Rough figures, taken from calculations and perturbed at random

* HfSiO4 in I41/amd, titanium migration by the interstitial mechanism, zircon-type, charge +2, unpaired electrons: 2: approximate r2SCAN migration enthalpy (along [0 0 1]) 0.14 eV
* α-quartz SiO2 in P3221, C on O's site next to Hf on Si's site: approximate HSE06 (remark: C_O–Hf_Si(+1) may not be converged; the host may rearrange around C_O–Hf_Si(+1)) binding energy (positive if they attract) (C_O(+1) + Hf_Si(0) → C_O–Hf_Si(+1)) 1.36 eV